Estimated by a model fitted to DFT

With ML-hybrid DFT (HSE06), we obtain for a C substitutional complexed with Co in an interstitial position in diamond cubic silicon a binding energy of the complex for C<sub>Si</sub> (q = 0) + Co<sub>i</sub> (q = 0) ⇌ (C<sub>Si</sub>–Co<sub>i</sub>) (q = 0) (energy released on pairing) of 0.08 eV.
Calculations on interstitial H next to interstitial Li in alpha-Al2O3 in R-3c with ML-hybrid DFT (HSE06) (remark: shallow levels aren't counted) yield a (0/2−) level relative to the valence band maximum of 8.09 eV.
With estimated hybrid DFT (HSE06), we obtain for Au on the C site complexed with Bi on the Si site in zinc-blende silicon carbide a binding energy of the complex for Au<sub>C</sub> (q = -1) + Bi<sub>Si</sub> (q = +1) ⇌ (Au<sub>C</sub>–Bi<sub>Si</sub>) (q = 0) (energy released on pairing) of 1.08 eV.
With ML-DFT (r2SCAN), we obtain for vacancy-assisted diffusion of substitutional C on O sites in germanium dioxide in P3<sub>1</sub>21, No. 152 (α-quartz, q = -2) a migration barrier of 3.44 eV.
Calculations on Na on the Zn site complexed with Sc on the Zn site in wurtzite zinc oxide with surrogate hybrid DFT (HSE06) yield a binding energy of the complex for Na<sub>Zn</sub> (q = -1) + Sc<sub>Zn</sub> (q = +1) ⇌ (Na<sub>Zn</sub>–Sc<sub>Zn</sub>) (q = 0) (energy released on pairing) of 0.55 eV.
With estimated hybrid DFT (HSE06), we obtain for Ga on the P site complexed with O in an interstitial position in zinc-blende indium phosphide in F-43m, No. 216 (remark: shallow levels aren't counted) a (+/0) level relative to the valence band maximum of 0.6 eV.
Calculations on La on the Ga site complexed with P on the O site in monoclinic gallium oxide with ML-hybrid DFT (HSE06) yield a binding energy of the complex for neutral defects (energy released on pairing) of -0.1 eV.
Calculations on As on the O site complexed with Li on the Mg site in rock-salt magnesium oxide with surrogate hybrid DFT (HSE06) (remark: shallow levels aren't counted) yield a (−/2−) level relative to the valence band maximum of 3.78 eV.